Calculated results with some random noise added

Within approximate HSE06, the Mg_Zr-Si_Zr pair in monoclinic ZrO2 (remark: the host may rearrange around Mg_Zr–Si_Zr(0)) is found to have a binding energy of the neutral pair of 0.68 eV.
Within approximate HSE06, a Sc_Hf substitution beside sulfur substituting for oxygen in monoclinic HfO2 (remark: a level of S_O–Sc_Hf may be missing) is found to have a thermodynamic +3/+1 level above the valence band of 1.25 eV.